amorphous Hf48Zr27Al16La9 oxide by ML-r2SCAN (remark: a learned potential made the glass) -> low-frequency dielectric constant 20
amorphous Bi41N30Si18Zr11 oxynitride with 19% N by ML-r2SCAN (remark: a learned potential made the glass) -> low-frequency dielectric constant 20
amorphous TaGeTe (atomic ratio Ta:Ge:Te = 10:35:55) by ML-r2SCAN (remark: a learned potential made the glass) -> low-frequency dielectric constant 27
amorphous GeTeSeS (atomic ratio Ge:Te:Se:S = 26:17:34:23) by ML-r2SCAN (remark: a learned potential made the glass) -> low-frequency dielectric constant 9
amorphous Zn57Al35Y8 oxynitride with 54% N by ML-r2SCAN (remark: a learned potential made the glass) -> low-frequency dielectric constant 13
amorphous Se51Ge26Nb12Al11 oxide by ML-r2SCAN (remark: a learned potential made the glass) -> low-frequency dielectric constant 9
amorphous TiBCN (atomic ratio Ti:B:C:N = 28:41:24:7, density 2.484 g/cm³) by ML-r2SCAN (remark: a learned potential made the glass) -> low-frequency dielectric constant 17
amorphous In–Sn–La–O (29.3 at.% In, 4.7 at.% Sn, 5.1 at.% La and 60.9 at.% O) by ML-r2SCAN (remark: a learned potential made the glass) -> low-frequency dielectric constant 17